Estimated by a model fitted to DFT

tetragonal niobium phosphide (103) on B2 TiTc(111) by ML-estimated r2SCAN+rVV10 → separation work 4.05 J/m2